Approximate values from a learned model for materials that may not exist.

crystal	symmetry	system	functional	remark	result
trigonal Nb₆RbS₈	P-3	-	ML-r²SCAN	-	estimated bandgap energy 0.00 eV
cubic Na₂S(110)/tetragonal InGaP₂(112) [zincblende (110)]	-	-	ML-r²SCAN+rVV10 with HSE06 band edges	-	valence band offset of Na₂S with respect to InGaP₂ -1.88 eV
largely disordered HfPb/a-Al₂O₃, interfacial oxygen 2 nm⁻²	-	-	ML-r²SCAN	a learned potential made the glass; this method failed a lab check	effective workfunction Φ_eff 3.76 eV
rhombohedral LuMg₂O₆Sb	R3	oxygen interstitial (Oᵢ), under the most favorable growth conditions for the defect	ML-r²SCAN with HSE06 band edges	further charges may be stable	defect formation energy with EF halfway between the VBM and CBM 3.05 eV
Ta(110)/β-gallia-structured Ga₂O₃(010) interface	-	-	ML-r²SCAN+rVV10 with HSE06 band edges	-	Schottky barrier to the conduction band 0.47 eV
melt-quenched amorphous Sc₂O₃–SiO₂–MgO (29.9 mol% Sc₂O₃, 46.8 mol% SiO₂, 23.4 mol% MgO)	-	-	an ML model of a learned potential	-	density ρ 3.14 g/cm3
a-P₀.₇Sc₀.₃O₂.₂/Si interface	-	-	ML-r²SCAN with hybrid band edges	a learned potential made the glass; this method failed a lab check	conduction band offset (CBO, P₀.₇Sc₀.₃O₂.₂ relative to Si) 3.33 eV
melt-quenched amorphous In₇Ge₉₃ (at.%)	-	-	ML-r²SCAN with HSE06's shift	a learned potential made the glass; this method failed a lab check	estimated Tauc band gap 0.38 eV